Estimates, from a fitted model

Columns: ML-estimated volume per atom [Å³]; ML-estimated linear expansion coefficient [10⁻⁶/K]; ML-estimated melting temperature [K]
Eu2H5LiS, 12.78 19.9 1100
BRbTe3, 32.8 27.1 760
C2CdN2S2 (C2/m), 19.26 17.9 560
Al7As11O38, 12.82 7.6 1200
AsBiCa4F, 25.7 17.5 1600
FeH2O4PSr, 11.65 13.3 1100
BiNa2O8PW, 13.67 15.4 1100
MgInAl0.9Ga0.1Te4, 32.9 8.8 1100
CKO2P5, 20.0 22.7 790
B2In2O7Zn, 10.36 7.7 1700
Rb2Mg(H2V2O7)2·2H2O, 12.30 20.6 800
CuNdOSe, 17.50 13.5 1700
Cs0.3K1.7TaAgS4, 28.6 27.4 1000
AgCl6SnTl2, 27.9 26.0 580
La6SbZn23, 19.84 16.4 1300
HZn, 10.47 26.3 580
Fe9Li31, 17.92 33.1 590
Dy2HgO4, 14.94 8.7 1900
O7Pt2Y2, 11.89 6.9 2100
SbSeIO3, 20.7 20.7 780
TiNi2.82Pd0.18, 11.86 11.4 1600
BaIn, 37.5 20.3 1100
CoF12H12K2O6Ti2, 11.04 21.8 550
BGaI2O3Sr, 22.5 17.2 1100